Formula, Space group, System, Functional, Remark, Result
BaGa2AlSi, Imm2, -, ML-DFT (r2SCAN), -, K_0 58 GPa
BaAu2O4(100) (I41/a) covered by Nb2AlC(0001) (P63/mmc), -, -, ML-r²SCAN+rVV10, this method failed a lab check, work of separation 6.02 J/m^2
BeSiAsP, Cc, (010) surface, ML-DFT (r2SCAN), -, surface formation energy 1.09 J/m^2
β-Al1.25Ga0.75O3/β-Al1.5Ga0.5O3 on β-Al0.75Ga1.25O3(−201), -, -, an ML model of a dielectric-dependent hybrid with spin–orbit coupling, this method failed a lab check, conduction-band offset (β-Al1.5Ga0.5O3 minus β-Al1.25Ga0.75O3) 0.18 eV
crystalline MoNi gate on amorphous HfO2, -, -, ML-DFT (r2SCAN), a learned potential made the glass, unrelaxed work of separation 2.63 J/m^2
amorphous Sr2In2O5 on GaN, -, -, ML-r²SCAN with hybrid band edges, a learned potential made the glass; this method failed a lab check, conduction-edge offset (Sr2In2O5 minus GaN) -0.38 eV
Be2Ag2Au5, P-1, -, ML-DFT (r2SCAN), -, plasma frequency ω_p 6.32 eV
Ti0.4As0.35Te0.25 glass, -, -, ML-DFT (r2SCAN), a learned potential made the glass, static k value 22.1
K2Hf3Pd9As3Ga4, P21/m, (100) face, ML-r²SCAN+rVV10, -, electron work function 2.66 eV
Ta15AlIn2Au12Se6, C2/m, -, ML-DFT (r2SCAN), -, modulus of rigidity (G) 29.1 GPa
"MgY gate on amorphous ZrO2, with 2 interfacial O atoms per nm²", -, -, ML-DFT (r2SCAN), a learned potential made the glass; this method failed a lab check, effective metal work function 3.47 eV
Na3GaAs2, Ibam, -, ML-r²SCAN+rVV10, -, m_h* 0.97 m_e
Pb0.53Ta0.47Ox glass, -, -, ML-r²SCAN with HSE06's shift, a learned potential made the glass; this method failed a lab check, predicted Tauc optical gap 3.81 eV
Hf2Ir2Sn, P4/mbm, -, ML-DFT (r2SCAN), -, plasma frequency ω_p 3.78 eV
SrCu2O2, I41/amd, evaluated at temperature T = 300 K, ML-DFT (r2SCAN), -, κ_lat without phonon-isotope scattering 2.42 W/mK
MoFe4As, F-43m, -, ML-DFT (r2SCAN), -, K_0 164 GPa